Estimated by a model fitted to DFT

formula, functional, remark, result
Im-3m K(100) on R-3 MnTiO3(10-14), surrogate r2SCAN+rVV10, this method failed a lab check: work of separation, work per unit area to separate the interface into two free surfaces 0.86 J/m²
I41/amd Sn(101) on R-3m MgCN2(11-20), surrogate r2SCAN+rVV10, this method failed a lab check: work of separation, work per unit area to separate the interface into two free surfaces 0.4 J/m²
nickel(111)/zinc fluoride (100), surrogate r2SCAN+rVV10, "this method has passed no lab check, and failed one on pairs that react", reversible work per unit area to separate the interface into two free surfaces 0.68 J/m²
tetragonal cadmium tin arsenide (101)/tetragonal silver indium selenide (101) interface, surrogate r2SCAN+rVV10, -, work per unit area to separate the interface into two free surfaces 0.78 J/m²
tetragonal zirconium trialuminide (101)/bcc sodium(110) interface, surrogate r2SCAN+rVV10, -, work per unit area to separate the interface into two free surfaces 1.19 J/m²
pyrochlore bismuth iridate (110)/orthorhombic Pd₇Se₄(010) interface, surrogate r2SCAN+rVV10, -, work per unit area to separate the interface into two free surfaces 1.98 J/m²
D022 NbGa₃(001)/kesterite Cu₂ZnGeTe₄(001) interface, surrogate r2SCAN+rVV10, this method failed a lab check: work of separation, work per unit area to separate the interface into two free surfaces 1.73 J/m²
hexagonal lead iodide (0001) [4H polytype]/indium monoselenide (0001) (P6̄m2) interface, surrogate r2SCAN+rVV10, -, work per unit area to separate the interface into two free surfaces 0.16 J/m²
hexagonal cobalt(101̄0)/α-V₂C(010) interface, surrogate r2SCAN+rVV10, -, work per unit area to separate the interface into two free surfaces 4.53 J/m²
tetragonal Ba₂TiSi₂O₈(100)/orthorhombic germanium monosulfide (100) interface, surrogate r2SCAN+rVV10, -, work per unit area to separate the interface into two free surfaces 0.53 J/m²
rhombohedral nickel(II) sulfide (112̄0)/trigonal hafnium disulfide (0001) interface, surrogate r2SCAN+rVV10, this method failed a lab check: work of separation, work per unit area to separate the interface into two free surfaces 0.29 J/m²
cubic iridium(111)/orthorhombic Pd₇Se₄(010) interface, surrogate r2SCAN+rVV10, -, work per unit area to separate the interface into two free surfaces 2.82 J/m²
rhombohedral Bi₄Se₃(0001)/trigonal GST(0001) interface, surrogate r2SCAN+rVV10, this method failed a lab check: work of separation, work per unit area to separate the interface into two free surfaces 0.39 J/m²
trigonal discandium carbide (011̄1)/cubic barium selenide (100) interface, surrogate r2SCAN+rVV10, this method failed a lab check: work of separation, work per unit area to separate the interface into two free surfaces 0.66 J/m²
bcc tantalum(110)/monoclinic Lu₂WO₆(001) interface, surrogate r2SCAN+rVV10, this method failed a lab check: work of separation, work per unit area to separate the interface into two free surfaces 2.82 J/m²
Pm-3m FeRh(110) on Im-3m Cs(110), surrogate r2SCAN+rVV10, -, work per unit area to separate the interface into two free surfaces 0.95 J/m²
orthorhombic CaTi₂O₄(001)/cubic niobium carbide (100) interface, surrogate r2SCAN+rVV10, -, work per unit area to separate the interface into two free surfaces 1.41 J/m²
hexagonal La₁₀Si₈O₃(101̄0)/hexagonal Ta₂AlC(0001) interface, surrogate r2SCAN+rVV10, -, work per unit area to separate the interface into two free surfaces 3.24 J/m²
orthorhombic SrSn(010)/cubic YIr₂(111) interface, surrogate r2SCAN+rVV10, -, work per unit area to separate the interface into two free surfaces 2.23 J/m²
α-MoGe₂(001)/bcc molybdenum(110) interface, surrogate r2SCAN+rVV10, -, work per unit area to separate the interface into two free surfaces 4.14 J/m²
tetragonal iron trigallide (101)/monoclinic barium bismuthate (111) interface, surrogate r2SCAN+rVV10, -, work per unit area to separate the interface into two free surfaces 2.56 J/m²
rhombohedral SmSI(0001)/cubic zirconia(111) interface, surrogate r2SCAN+rVV10, -, work per unit area to separate the interface into two free surfaces 0.22 J/m²
cubic ZrMo₂(110)/orthorhombic thorium diselenide (101) interface, surrogate r2SCAN+rVV10, this method failed a lab check: work of separation, work per unit area to separate the interface into two free surfaces 1.91 J/m²
Fm-3m NbN(100) on Fm-3m NdSb(100), surrogate r2SCAN+rVV10, -, work per unit area to separate the interface into two free surfaces 1.47 J/m²